Surrogate-model predictions

When Ta2C(10-10) [P-3m1] on top of BaMg2As2(0001) [P-3m1] is calculated with ML-predicted r2SCAN+rVV10 (remark: this method failed a lab check: work of separation), the work of separation is 2.4 J/m².
We ran ML-predicted r2SCAN+rVV10 on I4/mmm TaNi2(001) on Fm-3m PbS(100) (remark: this method failed a lab check: work of separation) and found that its work of separation is 2.2 J/m².
When Fm-3m TiC(100) on Pm-3m VRh3(100) is calculated with ML-predicted r2SCAN+rVV10, the work of separation is 4 J/m².
We ran ML-predicted r2SCAN+rVV10 on InGaSb2(100) [P-4m2] [zincblende (110)] on top of ZnCl2(010) [Pna2_1] and found that its work of separation is 0.5 J/m².
When Ta2Si(101) [I4/mcm] on top of CuAu3(100) [Pm-3m] is calculated with ML-predicted r2SCAN+rVV10, the work of separation is 3.7 J/m².
We ran ML-predicted r2SCAN+rVV10 on Ni3N(0001) [P6_322] on top of PtTe2(0001) [P-3m1] and found that its work of separation is 2.1 J/m².
When NbIr(101) [P4/mmm] on top of CuAl2(211) [I4/mcm] is calculated with ML-predicted r2SCAN+rVV10, the work of separation is 3.8 J/m².
When SrSe(100) [Fm-3m] on top of Zn2SnO4(001) [Imma] [spinel (100)] is calculated with ML-predicted r2SCAN+rVV10, the work of separation is 1.2 J/m².
We ran ML-predicted r2SCAN+rVV10 on ZrN(100) [Fm-3m] on top of Nb3B4(001) [Immm] and found that its work of separation is 5.4 J/m².
When PtTe(0001) [R-3m] on top of CuAl(001) [C2/m] is calculated with ML-predicted r2SCAN+rVV10, the work of separation is 1.3 J/m².
When PdCoO2(01-15) [R-3m] on top of Y5Si3(0001) [P6_3/mcm] is calculated with ML-predicted r2SCAN+rVV10, the work of separation is 4 J/m².
When CsPbBr3(010) [Pnma] on top of LaAsTe(001) [Pnma] is calculated with ML-predicted r2SCAN+rVV10, the work of separation is 1 J/m².
We ran ML-predicted r2SCAN+rVV10 on TiN(100) [Fm-3m] on top of K2PtCl6(100) [Fm-3m] (remark: this method failed a lab check: work of separation) and found that its work of separation is 0.7 J/m².
We ran ML-predicted r2SCAN+rVV10 on P6322 Ni3N(0001) on Im-3m W(110) and found that its work of separation is 5.7 J/m².
We ran ML-predicted r2SCAN+rVV10 on I41/amd Mg2NF(001) on Fm-3m Li2Te(111) and found that its work of separation is 0.5 J/m².
When a film of Ce(111) on Ti-ended PbTiO3(100) is calculated with ML-predicted r2SCAN+rVV10 (remark: this method failed a lab check: a work of adhesion's change between two substrates), the work of separation is 2.4 J/m².